## Ag3Sc(VO4)2 (C2/m)
ML-r²SCAN results
ε_∞ (r2SCAN): 4.98

## SrCa2SnS4 (P2/m)
ML-r2SCAN and r2SCAN+rVV10 results
optical permittivity ε_opt: 5.90

## Tl4Sn3Mo3S3O7 (P1)
ML-r²SCAN results
ε_∞ (r2SCAN): 9.3

## MoRuWSe4 (P-1)
ML-r²SCAN results
ε_∞ (r2SCAN): 15.6

## NbSI3 (C2)
ML-HSE06 results
optical permittivity ε_opt: 5.81

## TlCeAuSe3 (Cmcm)
ML-r²SCAN results
ε_∞ (r2SCAN): 10.6

## Ti2PtS6 (C2/m)
ML-HSE06 results
optical permittivity ε_opt: 11.1

## NdPaO4 (I41/amd)
ML-r²SCAN results
ε_∞ (r2SCAN): 5.07

## Mg16TeSe8S7 (I-42m)
ML-r²SCAN results
optical permittivity ε_opt: 4.14

## Na8As2Te (Immm)
ML-r²SCAN results
ε_∞ (r2SCAN): 6.15

## Sn3P4 (P-43m)
ML-r²SCAN results
ε_∞ (r2SCAN): 12.4

## BaLiMg2Sn2P2N3 (C2)
ML-r²SCAN results
ε_∞ (r2SCAN): 7.14

## Rb3K3Zn4Sn3Se13 (R3m)
ML-r²SCAN results
ε_∞ (r2SCAN): 4.95

## Rb5Mo4AsO16 (P-1)
ML-HSE06 results
optical permittivity ε_opt: 2.83

## Mg2Be2PoSeS2 (C2)
ML-r²SCAN results
ε_∞ (r2SCAN): 5.34

## K2TcI4Br2 (C2/m)
ML-r²SCAN results
ε_∞ (r2SCAN): 4.66

## Tl2MgSnTe4 (I-42m)
ML-r2SCAN and r2SCAN+rVV10 results
optical permittivity ε_opt: 10.5

## Sm2BeHfO6 (P21/m)
ML-r²SCAN results
optical permittivity ε_opt: 4.28

## Ca4Bi6O19 (I23)
ML-HSE06 results
optical permittivity ε_opt: 4.08

## Pt3Sc4GeO14 (R-3m)
ML-r²SCAN results
ε_∞ (r2SCAN): 6.07

## Pb2SeBr2 (P-3m1)
ML-HSEsol results
optical permittivity ε_opt: 6.90

## AgGaGeSe4 (I-4)
ML-r2SCAN and r2SCAN+rVV10 results
optical permittivity ε_opt: 7.49

## LiH2AsO4 (Pna21)
ML-r²SCAN results
optical permittivity ε_opt: 2.47

## LaSc15Ta16O64 (C2)
ML-r2SCANh results
optical permittivity ε_opt: 4.44